Machine-learning estimates, not calculations

crystal & theory & W_sep [J m-2] \\
\hline
Fm-3m LaSe(100) on Cmcm ScSi(010) & surrogate r²SCAN+rVV10 & 0.97 \\
SnTe(100) on a CdP2(010) substrate & surrogate r²SCAN+rVV10 & 0.55 \\